Surrogate-model predictions

PdSi (101) on a KHgF3 (110) substrate was studied in ML-estimated r²SCAN+rVV10 (remark: this method failed a lab check: work of separation), where its work of separation equals 1.6 J/m².